According to ML-r²SCAN+rVV10, the (110) surface plane of TaPdRaNaO6 (F-43m) has a surface energy of 1.6 J/m2.

At the ML-HSE06 level, Zr4ZnN2Cl (P-6m2) shows an estimated band gap of 0.0 eV.

At the ML-r²SCAN+rVV10 level, the TiTe2/1L HfS2 contact shows a unrelaxed work of separation of 0.3 J/m².

At the ML-r2SCAN level, the (10-11) surface of ZrTi3 (P6/mmm) shows a work function of 3.7 eV.

At the ML-r²SCAN+rVV10 level, the Al(111)/1L SnO contact shows a unrelaxed work of separation of 0.5 J/m².

According to ML-r²SCAN+rVV10, TiAl(101) in contact with tungsten carbide-type MoC(10−11) (remark: this method failed a lab check) has a work of separation of 3.9 J/m².

At the ML-r²SCAN+rVV10 level, the (120) surface plane of Y7LaTe8As7P (Pbca) (from the bulk band edges) shows an ionization energy of 4.7 eV.

At the ML-r²SCAN+rVV10 level, Re(0001) in contact with Sn-terminated 211 MAX-type Zr2SnC(0001) (remark: this method failed a lab check) shows a work of separation of 3.4 J/m².